Estimated by a model fitted to DFT

* rock-salt MgO, substitutional La on the Mg sublattice paired with Na substituting for Mg: ML-HSE06 (remark: shallow levels aren't counted) transition level for +1/0 relative to the VBM 0.02 eV
* α-Al2O3, one W atom in place of a host Al atom as a nearest neighbour of Sn substituting for Al: estimated HSE06 energy lowering upon pairing, Sn_Al(+1) + W_Al(+2) → Sn_Al–W_Al(+3) -0.82 eV
* ferroelectric orthorhombic HfO2, complex of interstitial Mn and an extra, interstitial O atom: ML-estimated HSE06 (remark: shallow levels aren't counted) depth of the -2/-3 level below the CBM 1.31 eV
* garnet Y3Al5O12, As_O–V_O complex in charge state +3: ML-r2SCAN activation energy for migration 2.09 eV
* 4H-SiC, N_i defect as a nearest neighbour of a single I atom replacing Si: surrogate HSE06 pair binding energy (I_Si(-1) + N_i(-1) → I_Si–N_i(-2)) 0.63 eV
* Ga2O3, Sb on Ga moving with a neighbouring V_Ga in the -1 charge state, β-phase: estimated HSE06 migration barrier 3.01 eV
* bulk 2H-WSe2, P on Se's site next to Sn on W's site: surrogate HSE06 binding energy for P_Se(-1) + Sn_W(0) → P_Se–Sn_W(-1) 0.1 eV
* rutile SnO2 (P42/mnm), nearest-neighbor pair of Sc substituting for Sn and a La_Sn substitution: surrogate HSE06 (remark: shallow levels aren't counted) location of ε(-1/-2) above the valence band edge 1.66 eV
* A-type lanthanum sesquioxide, defect pair of an interstitial vanadium atom and an interstitial chlorine atom: estimated HSE06 E_b (Clᵢ[+1] + vanadiumᵢ[+3] ⇌ (Clᵢ–vanadiumᵢ)[+4], positive means attraction) 0.08 eV
* wurtzite ZnO (P63mc), complex of a niobium atom occupying a zinc site and substitutional silicon on the zinc sublattice: surrogate HSE06 energy released by the reaction Nb_Zn(+2) + Si_Zn(+2) → Nb_Zn–Si_Zn(+4) -1.62 eV
* HfZrO4 (Pc), complex of the S_O substitutional defect and K at a site normally held by Hf at nearest-neighbour separation, an ordered alloy: surrogate HSE06 (remark: shallow levels aren't counted) transition level above valence band (-1/-3) 2.84 eV
* CuAu-I ordered InGaAs2 (P-4m2), C on In's site next to interstitial vanadium (V, which isn't a vacancy), an ordered alloy: ML-estimated DFT-HSE06 (remark: shallow levels aren't counted) ε(2+/3+) − Ev 0.03 eV
* fcc Rh, La on Rh moving with a neighbouring V_Rh: ML-r2SCAN rate-limiting migration barrier 2.32 eV
* c-Si, Ag_Si substitutional defect and a single Zn atom replacing Si on neighbouring sites: ML-estimated HSE06 charge-conserving binding energy for Ag_Si(0) + Zn_Si(0) → Ag_Si–Zn_Si(0) 1.8 eV
* wurtzite GaN, complex of Al at a Ga site and substitutional N on the Ga sublattice: estimated HSE06 (remark: shallow levels aren't counted) +1/0 level, VBM-referenced 1.67 eV
* zinc-blende BAs, interstitial Br in the -1 charge state: ML-HSE06 energy barrier for diffusion (excluding formation) 1.57 eV